{"compound": "Sr₂O₂Br", "space_group": "I4/mmm", "method": "ML-r2SCAN+rVV10", "predicted band gap [eV]": 1.44}
{"compound": "amorphous Au89Zn11 oxide", "method": "ML-r2SCAN+rVV10", "remark": "a learned potential made the glass", "energy of formation ΔE_f [eV atom⁻¹]": -0.63}
{"compound": "2L-NbNi₂OSe", "method": "ML-r2SCAN+rVV10", "remark": "this method failed a lab check", "ideal work of separation [J/m²]": 0.385}
{"compound": "In₀.₁₈₇₅Ga₀.₈₁₂₅As₀.₀₆₂₅Sb₀.₉₃₇₅/In₀.₁₈₇₅Al₀.₆₂₅Ga₀.₁₈₇₅As₀.₂₅Sb₀.₇₅ interface (substrate: InP(001))", "method": "ML-HSE06 with spin–orbit coupling", "remark": "this method failed a lab check", "CBM of the second layer relative to the first layer [eV]": 0.23}
{"compound": "WSe₂ monolayer in contact with Rh (111)", "method": "ML-r2SCAN+rVV10 with HSE06 band edges", "remark": "this method failed a lab check", "E_c − E_F at the interface [eV]": 0.98}
{"compound": "NbAs (101) on top of BaB₂O₄ (112̄0)", "method": "ML-r2SCAN+rVV10 with HSE06 band edges", "remark": "this method failed a lab check", "E_c − E_F at the interface [eV]": 2.13}
{"compound": "GaSe monolayer in contact with Y (0001)", "method": "ML-r2SCAN+rVV10", "unrelaxed separation energy per unit area [J/m²]": 4.73}
{"compound": "Ba3LaH8", "space_group": "Pm-3m", "method": "ML-r²SCAN", "predicted band gap [eV]": 0.00}
{"compound": "amorphous As73Sr15Ti12 oxide", "method": "ML-r²SCAN", "remark": "a learned potential made the glass", "predicted electronic band gap taking tail states into account [eV]": 3.12}
{"compound": "Nb(101) surface", "space_group": "P4₂/mnm", "method": "ML-r²SCAN", "E_vac − E_F [eV]": 3.87}
{"compound": "Pt₄CuSb₃", "space_group": "P1", "method": "ML-r²SCAN", "compression modulus [GPa]": 140}
{"compound": "largely disordered MoY in contact with a-HfO₂, with 7 O/nm² at the interface", "method": "ML-r²SCAN", "remark": "a learned potential made the glass; this method failed a lab check", "effective work function of the metal on the dielectric [eV]": 3.35}
{"compound": "AgGeSbO₅", "space_group": "C2/c", "system": "Ag-site Gd, Δμ at the growth limit of lowest defect ΔH_f", "method": "ML-r2SCAN with HSE06 band edges", "remark": "further charges may be stable", "midgap formation energy [eV]": 0.08}
{"compound": "In0.625Ga0.375As0.6875P0.3125/Al0.9375Ga0.0625As0.875Sb0.125 on AlAs(001)", "method": "ML-HSE06 with spin–orbit coupling", "remark": "this method failed a lab check", "CBM of the second layer relative to the first layer [eV]": 0.46}
{"compound": "C10H4O4Pb", "space_group": "P-1", "system": "H migration by the vacancy mechanism, charge: 2, path: the easiest", "method": "ML-HSE06 on a learned potential's paths", "E_mig [eV]": 0.88}
{"compound": "La₂Nb₂Al₆Ir₇(110) surface", "space_group": "P4/mmm", "method": "ML-r²SCAN", "E_vac − E_F [eV]": 3.91}